These calculated values have been blurred a little, so none is exact

Formula & Space group & Case & Theory & Remark & Result \\
\hline
wurtzite ZnO & P63mc & S on O's site next to interstitial Zn & approximate hybrid DFT (HSE06) & - & binding energy E$_{b}$ (neutral pair from neutral constituents, > 0 is attractive) 0.31 eV \\
wurtzite GaN & P63mc & As on N's site next to interstitial N & approximate hybrid DFT (HSE06) & - & binding energy E$_{b}$ ((As$_{N}$–N$_{i}$)$^{×}$ from As$_{N}^{×}$ + N$_{i}^{×}$, > 0 is attractive) -0.37 eV \\
cubic gallium arsenide & - & pair made of a C dopant on an As site and an In dopant on a Ga site & approximate hybrid DFT (HSE06) & - & binding energy E$_{b}$ (neutral pair from neutral constituents, > 0 is attractive) 0.45 eV \\
monoclinic zirconia & P2$_{1}$/c & pair made of a F dopant on an O site and a missing Zr atom & approximate hybrid DFT (HSE06) & the host may rearrange around F_O–v_Zr(0); F_O–v_Zr can rearrange into a lower defect; the host may rearrange around v_Zr(0); v_Zr can rearrange into a lower defect & binding energy E$_{b}$ (neutral pair from neutral constituents, > 0 is attractive) 3.98 eV \\
wurtzite aluminum nitride & - & pair made of a H interstitial defect and a H interstitial defect & approximate hybrid DFT (HSE06) & - & binding energy E$_{b}$ (neutral pair from neutral constituents, > 0 is attractive) 3.07 eV \\
sapphire (alumina) & - & pair made of a Zr dopant on an Al site and a Zr dopant on an Al site & approximate hybrid DFT (HSE06) & - & binding energy E$_{b}$ ((Zr$_{Al}$–Zr$_{Al}$)′ from Zr$_{Al}$′ + Zr$_{Al}^{×}$, > 0 is attractive) 2.46 eV \\
zinc-blende ZnSe & F$\bar{4}$3m & pair made of a Li dopant on a Zn site and a missing Zn atom & approximate hybrid DFT (HSE06) & Li_Zn–v_Zn can rearrange into a lower defect & binding energy E$_{b}$ ((Li$_{Zn}$–v$_{Zn}$)′′′ from Li$_{Zn}$′ + v$_{Zn}$′′, > 0 is attractive) -0.97 eV \\
alpha-quartz silica & P3$_{2}$21 & pair made of an As dopant on a Si site and a B dopant on a Si site & approximate hybrid DFT (HSE06) & - & binding energy E$_{b}$ (Fermi energy at the valence band edge, > 0 is attractive) -0.23 eV \\